Surrogate-model predictions

monoclinic HfO2, Mn_Hf-Si_O complex by estimated HSE06 → binding energy associated with Mn_Hf(-2) + Si_O(-2) → Mn_Hf–Si_O(-4) -0.31 eV